Q: What does ML-DFT-r2SCAN give for AcCrGe3 (actinium chromium germanide) (P6_3/mmc)?
A: The predicted E_gap is 0.0 eV.

Task: estimate the ML-r²SCAN+rVV10 result for Sb8O9S3 (P-1) (remark: without LO-TO splitting).
Answer: highest Γ-point phonon frequency 730 cm-1

Q: What does ML-r²SCAN+rVV10 give for K6LiCu7Se7 (P63/m)?
A: The formation energy is -0.8 eV/atom.

Q: What does ML-DFT-r2SCAN give for Rb7Mn7NbAg7S24 (Pmm2)?
A: The plasma frequency ω_p is 0.8 eV.

Task: estimate the ML model of the study of a defect (r²SCAN+rVV10, against HSE06's band edges) result for chlorine in an interstitial position in lead sulfide (Cmcm) (remark: further charges may be stable).
Answer: formation energy of the defect with the Fermi level at mid-gap, under growth conditions that favour it 1.7 eV

Task: estimate the ML-DFT-r2SCAN result for As-Ge-S glass (20 at.% Ge and 19 at.% S, balance As) (remark: a learned potential made the glass).
Answer: static relative permittivity ε_r 15

Task: estimate the ML-r²SCAN+rVV10 result for ZrO2-terminated cubic perovskite-type BaZrO3(001) with a La(111) overlayer (remark: this method failed a lab check).
Answer: ideal work of separation (W_sep) 1.5 J/m²

Q: What does ML-DFT-HSE06 give for the K2Mg2SeO6 (001) surface (C2/m) (from the bulk band edges)?
A: The ionization energy is 2.7 eV.